Predictions of a model fitted to DFT for real and hypothetical materials (not calculations):

1. Y$_{30}$Pt$_{6}$Rh$_{4}$N$_{5}$ (P2$_{1}$/c): ML-r2SCAN meta-GGA estimated E$_{g}$ 0.00 eV
2. In$_{0.125}$Al$_{0.625}$Ga$_{0.25}$As$_{0.3125}$Sb$_{0.6875}$/In$_{0.375}$Ga$_{0.625}$As$_{0.3125}$Sb$_{0.6875}$, coherently strained to (110)-oriented GaSb: ML-HSE06 + SOC (remark: this method failed a lab check) VBM of In$_{0.125}$Al$_{0.625}$Ga$_{0.25}$As$_{0.3125}$Sb$_{0.6875}$ relative to In$_{0.375}$Ga$_{0.625}$As$_{0.3125}$Sb$_{0.6875}$ -0.27 eV